formula & symmetry & theory & bulk modulus (K) [GPa] \\
\hline
AlIr$_2$Ca & P$\bar{3}$m1 & ML-r2SCAN & 122 \\